A fitted model's guesses for real and hypothetical materials (not simulated directly)

hexagonal CuLa3S7Si (P6_3, hexagonal), substitutional magnesium impurity at the lanthanum site (Mg_La) | ML-r2SCAN with HSE06 band edges (remark: further charges may be stable) | transition level above valence band (0/-1): 0.63 eV
Ca2SiO4 (I4/mmm), N on O's site | ML-HSE06 (remark: further charges may be stable) | transition level above valence band (0/-1): 2.14 eV
MgAl4S7 (Pmn21), N on S's site | ML-HSE06 (remark: further charges may be stable) | transition level above valence band (0/-1): 1.03 eV
AgGaSiS4 (I-4), Rh on Ga's site | ML-DD-RSH-CAM (remark: further charges may be stable) | transition level above valence band (0/-1): 2.06 eV
tetragonal As4BeSi2Zn (I-4, tetragonal), substitutional lithium impurity at the zinc site (Li_Zn) | ML-DD-RSH-CAM (remark: further charges may be stable) | transition level above valence band (0/-1): 0.03 eV
monoclinic Ca5GeP2 (P2_1/m, monoclinic), substitutional aluminum impurity at the germanium site (Al_Ge) | ML-HSE06 (remark: further charges may be stable) | transition level above valence band (0/-1): 0.46 eV
tetragonal NbO5W (I-4c2, tetragonal), missing tungsten atom (V_W) | ML-DD-RSH-CAM (remark: further charges may be stable) | transition level above valence band (0/-1): 1.17 eV
WO2Br2 (Pmc21), interstitial Br | ML-HSE06 (remark: further charges may be stable) | transition level above valence band (0/-1): 1.90 eV